Rough figures, taken from calculations and perturbed at random.

For In on Hf's site next to La on Hf's site in monoclinic HfO2 (P21/c) (remark: the host may rearrange around In_Hf–La_Hf(0)), approximate HSE06 gives the (0/-2) CTL below the CBM as 4.70 eV.
Modelling a manganese–cadmium defect pair (Mn_Ga–Cd_Ga) in GaN (gallium nitride) with approximate HSE06, one finds that the (+1/0) CTL below the CBM is about 1.86 eV.
In this work, the (+2/0) CTL below the CBM for a hydrogen–scandium defect pair (H_i–Sc_Mg) in MgO (magnesium oxide) at the approximate HSE06 level is 2.8 eV.
The (-1/-3) CTL below the CBM obtained with approximate HSE06 for a silicon–aluminum defect pair (Si_Hf–Al_Hf) in ferroelectric orthorhombic hafnium oxide is 0.6 eV.
In this work, the (-1/-2) CTL below the CBM for Si on La's site next to a vacancy of O in hexagonal La2O3 (P-3m1) at the approximate HSE06 level is about 0.6 eV.
For the (0/-1) CTL below the CBM of an iron–calcium defect pair (Fe_Ga–Ca_Ga) in beta-gallium oxide (#12), approximate HSE06 yields 2.87 eV.
